Surrogate-model predictions

At the ML-HSE06 level, Sn at a Si site beside P in place of one O atom in low quartz (SiO2) shows a binding energy (positive if they attract) (P_O(+1) + Sn_Si(0) → P_O–Sn_Si(+1)) of 1.08 eV.